# Estimates from a network trained on simulations for real and hypothetical materials (not first-principles results)

[ML-r²SCAN] amorphous Se0.69S0.23Ba0.08 (remark: a learned potential made the glass): static k value = 8.9